ML-r²SCAN gives the (112) surface of ZnMnTe2 [P-4m2] an ionization energy of 5.5 eV.

ML-r2SCAN+rVV10 gives Sc$_2$CuKS$_4$ (100) [Pbam, no. 55] an ionization energy of 3.9 eV.

ML-r2SCAN+rVV10 predicts that ZnSiNP (011) [P$\bar{1}$, no. 2] has an ionization energy of 5.3 eV.

ML-r²SCAN gives MnSiF$_6$ (021) [C2/m, no. 12] an ionization energy of 7.6 eV.